Formula; Symmetry; Theory; Result
GaBO3; R3m; ML-r2SCAN meta-GGA; effective d33 along the optimum direction 3.6 pC/N
Rh4Si3As; Pm; ML-r2SCAN meta-GGA; hyperbolic spectral bandwidth Δ(ħω) 0.429 eV